Estimates, from a fitted model

# ML-estimated Poisson's ratio; ML-estimated thermal conductivity [W m⁻¹ K⁻¹]; ML-estimated modulus of elasticity [GPa]; ML-estimated linear thermal expansion coefficient [10⁻⁶/K]
CeZr2O6 = 0.31 4.8 210 7.3
In2Nd2SrO7 = 0.30 2.2 170 10.1
NbSi = 0.25 29 300 9.0
Zr0.9Ti0.1N0.935 = 0.24 52 390 8.0
Ga4CrCe = 0.23 5.9 130 15.0
Y2Gd = 0.25 8 59 10.0
I3Li3N4 = 0.28 1.5 22 36.2
Br0.6Cl0.4F3 = 0.28 0.9 14 42.1